Properties predicted by machine learning for materials that may not exist.

face-centered cubic Au (110)/cubic SrS (100), fit 2 was studied in ML-r²SCAN+rVV10 (remark: this method failed a lab check), where its ideal work of separation (W_sep) equals 1.0 J m⁻². trigonal SrSb2O6 (11-20)/β-TeO3 (10-11) was studied in ML-r²SCAN+rVV10 (remark: this method failed a lab check), where its ideal work of separation (W_sep) equals 2.0 J m⁻². rhombohedral RbLuSe2 (11-20)/orthorhombic AlTaO4 (001) was studied in ML-r²SCAN+rVV10 (remark: this method failed a lab check), where its ideal work of separation (W_sep) equals 0.8 J m⁻². Within ML-r²SCAN+rVV10, cubic NbN (100)/B1 KI (100) (remark: this method failed a lab check) is found to have an ideal work of separation (W_sep) of 0.4 J m⁻². SiO2 (100) [P4_12_12]/rhombohedral CrGeTe3 (0001) was studied in ML-r²SCAN+rVV10 (remark: this method failed a lab check), where its ideal work of separation (W_sep) equals 0.6 J m⁻². rutile-type RuO2 (100)/tetragonal SnO (001) was studied in ML-r²SCAN+rVV10 (remark: this method failed a lab check), where its ideal work of separation (W_sep) equals 1.2 J m⁻². Within ML-r²SCAN+rVV10, trigonal Ta2C (0001)/anti-K2NiF4-type Ca4P2O (001) (remark: this method failed a lab check) is found to have an ideal work of separation (W_sep) of 1.7 J m⁻². Within ML-r²SCAN+rVV10, cubic ZrRh3 (111)/hexagonal SrPd5 (10-10) (remark: this method failed a lab check) is found to have an ideal work of separation (W_sep) of 4.1 J m⁻².